formula, symmetry, case, theory, remark, result
"Ca0.5Ba0.5TiO3/SrTi0.5Sn0.5O3 heterojunction, strained to Ba0.5Ca0.5TiO3 (001)", -, -, an ML model of a dielectric-dependent hybrid with spin–orbit coupling, this method failed a lab check, E_c(SrSn0.5Ti0.5O3) - E_c(Ba0.5Ca0.5TiO3) 1.3 eV
HfSnO4, "Cmmm, no. 65", "Hf–Sn antisite pair, charge: 0", ML-r2SCAN, -, antisite pair formation energy (nearby sites) 0.0 eV